# Learned estimates of DFT results

At the ML-r2SCAN+rVV10 level, TeO2–TiO2 glass (62 mol% TeO2, 38 mol% TiO2) (remark: a learned potential made the glass) shows a density of 4.98 g/cc. According to ML-r2SCAN meta-GGA, AsHfLi2P in P3m1, No. 156 has an enthalpy of formation of -1.01 eV per atom. According to ML-HSE06 with spin–orbit coupling, the Zn0.875Mg0.125O/In0.125Al0.25Ga0.625N heterojunction, pseudomorphic on Al0.5625Ga0.4375N(0001) (remark: this method failed a lab check) has a conduction band offset ΔEc (positive if lower in the first layer) of 0.11 eV. According to ML-r2SCAN meta-GGA, a (211)-oriented surface of Au2CrTi in Fm-3m, No. 225 has a vacuum work function of 4.23 eV. At the ML-r2SCAN+rVV10 with HSE06 band edges level, Al(100)/MoSi2N4 monolayer (remark: this method failed a lab check) shows a Schottky barrier height for electrons of 0.65 eV. At the ML-r2SCAN+rVV10 level, amorphous Al70Hf27La3 oxide (remark: a learned potential made the glass) shows a density of 5.39 g/cc. At the ML-r2SCAN with HSE06 band edges level, substitutional Mg on the Li site in CeLi2NaSb2 in P-3m1, No. 164 (remark: further charges may be stable) shows a (0/-1) level relative to the valence band maximum of 0.85 eV. According to ML-r2SCAN meta-GGA, C2CuNZr4 in R-3m, No. 166 has a predicted bandgap energy of 0.00 eV.